{"formula": "YBS3O12", "sg": "C2/c", "case": "Fe replacing Y, in the growth that favours it most", "xc": "ML-r2SCAN with HSE06 band edges", "remark": "further charges may be stable", "defect formation energy with EF halfway between the VBM and CBM [eV]": 0.4}
{"formula": "AgGaSe2", "sg": "I-42d", "case": "P on Se's site, in the growth that favours it most", "xc": "ML-r2SCAN with HSE06 band edges", "remark": "further charges may be stable", "defect formation energy with EF halfway between the VBM and CBM [eV]": 0.8}
{"formula": "ordered MgTe0.2Se0.8", "sg": "I-4", "case": "Mg antisite on the Te site, in the growth that favours it most", "xc": "ML-r2SCAN+rVV10 with HSE06 band edges", "remark": "further charges may be stable", "defect formation energy with EF halfway between the VBM and CBM [eV]": 2.1}
{"formula": "triberyllium dinitride (Be3N2)", "sg": "R3m", "case": "Li replacing Be", "xc": "an ML model of the study of a defect (r2SCAN, against HSE06's band edges, with one trapped carrier's self-interaction removed)", "remark": "further charges may be stable", "defect formation energy E_f (EF at midgap, most favorable chemical potentials) [eV]": -0.1}
{"formula": "potassium gold phosphide K2AuP", "sg": "Cmcm", "case": "Ba replacing K, in the growth that favours it most", "xc": "ML-r2SCAN+rVV10 with HSE06 band edges", "remark": "further charges may be stable", "defect formation energy with EF halfway between the VBM and CBM [eV]": 0.2}
{"formula": "Sr6Ti2Al3FeO16", "sg": "Pc", "case": "Ti vacancy defect, in the growth that favours it most", "xc": "ML-r2SCAN with HSE06 band edges", "remark": "further charges may be stable", "defect formation energy with EF halfway between the VBM and CBM [eV]": 2.8}
{"formula": "ZnIn4P4S", "sg": "P-1", "case": "Zn on In's site, in the growth that favours it most", "xc": "ML-r2SCAN+rVV10 with HSE06 band edges", "remark": "further charges may be stable", "defect formation energy with EF halfway between the VBM and CBM [eV]": 0.3}
{"formula": "Sr2Bi2O5", "sg": "P21/m", "case": "F on O's site, in the growth that favours it most", "xc": "ML-r2SCAN with HSE06 band edges", "remark": "further charges may be stable", "defect formation energy with EF halfway between the VBM and CBM [eV]": 0.4}
{"formula": "CuGeIrS4", "sg": "Imma", "case": "Li replacing Ir", "xc": "an ML model of the study of a defect (r2SCAN+rVV10, against HSE06's band edges)", "remark": "further charges may be stable", "defect formation energy E_f (EF at midgap, most favorable chemical potentials) [eV]": 1.1}
{"formula": "magnesium tin arsenide MgSnAs2", "sg": "I-42d", "case": "Ni replacing Sn, in the growth that favours it most", "xc": "ML-r2SCAN+rVV10 with HSE06 band edges", "remark": "further charges may be stable", "defect formation energy with EF halfway between the VBM and CBM [eV]": 2.3}
{"formula": "yttrium gold oxide YAuO2", "sg": "R-3m", "case": "Zr replacing Y", "xc": "an ML model of the study of a defect (r2SCAN, against HSE06's band edges, with one trapped carrier's self-interaction removed)", "remark": "further charges may be stable", "defect formation energy E_f (EF at midgap, most favorable chemical potentials) [eV]": 1.6}
{"formula": "BeSe", "sg": "P63mc", "case": "O on Se's site, in the growth that favours it most", "xc": "ML-r2SCAN with HSE06 band edges", "remark": "further charges may be stable", "defect formation energy with EF halfway between the VBM and CBM [eV]": 2.3}